| Crystal | Space group | Method | Result |
|---|---|---|---|
| GdB₆/SiGe (100) | - | ML-r2SCAN | interface energy 1.17 J/m² |
| orthorhombic GeV₂S₄ | Cmmm, No. 65 | ML-r2SCAN | modulus of rigidity (G) 51 GPa |
| tetragonal Sb₃Te₅ | I4/mmm, No. 139 | ML-r2SCAN | incompressibility 31.6 GPa |
| monoclinic Nb₄CuHgO₁₁ | C2, No. 5 | ML-r²SCAN, quasi-harmonic to first order | α_V/3 at 300 K (r2SCAN) 6.0 ppm/°C |